Rough figures, taken from calculations and perturbed at random

approximate HSE06 hybrid DFT gives the F-F pair (F_i–F_i) in diamond-cubic germanium (space group Fd-3m) a pair binding energy for (F_i-F_i)[-2] formed from F_i[-1] + F_i[-1] (isolated defects minus complex) of -0.12 eV. approximate HSE06 hybrid DFT predicts that Mg on Hf's site next to interstitial H in HfO2 (space group Pca21) has a pair binding energy for (Mg_Hf-H_i)[-1] formed from Mg_Hf[-2] + H_i[+1] (isolated defects minus complex) of 1.05 eV. approximate HSE06 hybrid DFT predicts that Y on Al's site next to a vacancy of Al in α-Al2O3 (space group R-3c) (remark: Y_Al–v_Al can rearrange into a lower defect) has a (-1/-3) CTL above the VBM of 1.13 eV. approximate HSE06 hybrid DFT predicts that the Sn-N pair (Sn_Ga–N_i) in alpha-gallium nitride has a (+1/0) CTL above the VBM of 1.84 eV. approximate HSE06 hybrid DFT predicts that a substitutional Te atom (TeSi) in diamond cubic silicon has a (+2/+1) CTL above the VBM of 0.52 eV. approximate r2SCAN meta-GGA gives B interstitial migration in fluorite-type calcium fluoride (space group Fm-3m) (-1 charge state, unpaired electrons: 2) a migration barrier for 3D percolation of 1.24 eV. approximate HSE06 hybrid DFT predicts that Hf on Si's site next to S on O's site in α-quartz SiO2 (space group P3221) has a pair binding energy for neutral defects (isolated defects minus complex) of 0.48 eV. approximate HSE06 hybrid DFT gives the O–vacancy pair (OC–VC) in C (carbon) (space group Fd-3m) a pair binding energy for neutral defects (isolated defects minus complex) of 5.18 eV. approximate HSE06 hybrid DFT gives the Ga-Y pair (GaAl–YAl) in wurtzite aluminum nitride (remark: at or just beyond a band edge in HSE06) a (0/-1) CTL above the VBM of 5.36 eV. approximate HSE06 hybrid DFT gives the Ge-C pair (Ge_Si–C_i) in 4H-silicon carbide (space group P63mc) a (0/-1) CTL below the CBM of 0.55 eV. approximate HSE06 hybrid DFT predicts that the Zn-Li pair (Zn_Ga–Li_i) in monoclinic gallium oxide has a (+1/0) CTL above the VBM of 0.62 eV. approximate r2SCAN meta-GGA gives Pd interstitial migration in wurtzite beryllium oxide (space group P63mc) (neutral) a ΔEm for migration in the (0 0 1) plane of 0.43 eV.